Machine-learning estimates for known or invented materials.

Q: What does ML-HSE06 give for Hf2O(SbO4)2 [C2/m]?
A: The electronic part of the relative permittivity (ε_el) is 3.81.

Task: estimate the ML-HSE06 result for SrAl2ThO6 [P4/mmm].
Answer: electronic part of the relative permittivity (ε_el) 3.93

Task: estimate the ML-r²SCAN and r²SCAN+rVV10 result for Rb3TaSe4 [Pnma].
Answer: electronic part of the relative permittivity (ε_el) 3.89

Task: estimate the ML-r²SCAN result for LuCo3O6 [P3121].
Answer: ε_elec from r2SCAN 7.17

Q: What does ML-HSE06 give for RbBaP3O9·3H2O [P-1]?
A: The electronic part of the relative permittivity (ε_el) is 2.27.

Task: estimate the ML-HSE06 result for InGaTiF6 [P3m1].
Answer: electronic part of the relative permittivity (ε_el) 3.11

Q: What does ML-HSE06 give for PrRh2O4Br [P21/c]?
A: The electronic part of the relative permittivity (ε_el) is 5.90.

Task: estimate the ML-HSE06 result for Tb2GaLuO6 [P21/c].
Answer: electronic part of the relative permittivity (ε_el) 3.98

Q: What does ML-r²SCAN give for Sn3S5 [P21/m]?
A: The ε_elec from r2SCAN is 8.7.

Task: estimate the ML-PBEsol+U result for Ca2BiGaO6 [C2/m].
Answer: electronic part of the relative permittivity (ε_el) 5.41

Q: What does ML-r²SCAN give for HgSiSbP [I212121]?
A: The ε_elec from r2SCAN is 17.5.

Task: estimate the ML-r²SCAN+U and HSE06 result for CaFe(SeO4)2 [I-4m2].
Answer: electronic part of the relative permittivity (ε_el) 3.02

Q: What does ML-r²SCAN give for Co3SeI3Cl4 [P3m1]?
A: The ε_elec from r2SCAN is 7.11.

Task: estimate the ML-HSE06 result for CsSb (cesium monoantimonide) [P21/c].
Answer: electronic part of the relative permittivity (ε_el) 6.65

Q: What does ML-r²SCAN give for LiMgTa2VO9 [P-1]?
A: The electronic part of the relative permittivity (ε_el) is 4.24.

Q: What does ML-r²SCAN and HSE06 give for C2H7FeO8P [P-1]?
A: The electronic part of the relative permittivity (ε_el) is 2.50.